Output of a DFT surrogate for known or invented materials

La3Mg4Zn8Ag15 (No. 157) / ML-r2SCAN meta-GGA / resistivity times mean free path 17.9 ×10⁻¹⁶ Ω m²
Li15Ga3Bi (I-43d) / ML-r2SCAN meta-GGA / reflectance (550 nm) 56.3 %
K2ZnSnF6 (P-6) / ML-r2SCAN shifted to the HSE06 gap / estimated onset above band gap 0.220 eV
TiSiO3 (No. 12) / ML-r2SCAN+U / electron mass (along c) 3.9 m_e